Crystal	Symmetry	System	Theory	Remark	Result
barium selenide	Fm-3m	substitutional neodymium on the barium site (Nd(Ba))	ML-hybrid DFT (HSE06)	further charges may be stable; 4f levels left out	(+/0) defect level above the top of the valence band 2.79 eV
La4N2SbTe	P-6m2	-	ML-DFT (r2SCAN)	-	Drude plasma frequency 2.32 eV
Pb(001) on KBr(001)	-	-	ML-r2SCAN+rVV10 with HSE06 band edges	-	Schottky barrier height for electrons 2.53 eV
PdWO4	C2/c	substitutional protactinium on the oxygen site (Pa(O))	ML-hybrid DFT (HSE06)	further charges may be stable	(+/0) defect level above the top of the valence band 1.74 eV
Y3Ga2Al7 (041)	Cmmm	-	ML-DFT (r2SCAN)	-	specific surface energy 1.15 J m⁻²
AgAuInGaTe4	I-4	gold vacancy (V(Au))	ML-r2SCAN+rVV10 with HSE06 band edges	further charges may be stable	(0/-) defect level above the top of the valence band 0.01 eV
Tl4IrAl	Amm2	-	ML-DFT (r2SCAN)	-	predicted band gap 0.00 eV
LaCd2Sn	Cmce	-	ML-r2SCAN+rVV10	-	shear modulus 31.6 GPa
CuVO3	R-3c	O migration by the interstitial mechanism, path: the easiest	ML-r2SCAN on a learned potential's paths	-	E_mig 0.46 eV
SrGa2Ge2As2	R-3m	-	ML-DFT (r2SCAN)	-	ε_inf 13.6
Al3Cu2 (100)	I4/mmm	-	ML-r2SCAN+rVV10	-	work function Φ 4.36 eV
Ni3FeTe2	R3m	-	ML-DFT (r2SCAN)	-	bulk resistivity at room temperature 40.2 micro-ohm cm
amorphous B54Mg34Si12 oxide	-	-	ML-r2SCAN+rVV10	a learned potential made the glass	mass density 2.40 g cm⁻³
Zr3Cu (110)	P4/nmm	-	ML-DFT (r2SCAN)	-	work function Φ 3.81 eV
MoSSe monolayer (S side down) on an Y(0001) electrode	-	-	ML-r2SCAN+rVV10	-	unrelaxed W_sep 2.52 J m⁻²
PuP2S	R3	-	ML-hybrid DFT (HSE06)	-	predicted band gap 0.46 eV